Neural-network predictions (not calculations)

We ran ML-DFT (r2SCAN) on Pd$_2$RhIrAl$_4$ (space group Amm2) and found that its compression modulus is 190 GPa.